Compound  Symmetry  System  Method  Remark  Formation energy in the -1 charge state with the Fermi level at the valence band maximum [eV]
P  Cmce  ruthenium substitutional (Ru_P), in the growth regime where the defect forms most readily  ML-r2SCAN+rVV10 with HSE06 band edges  further charges may be stable  2.5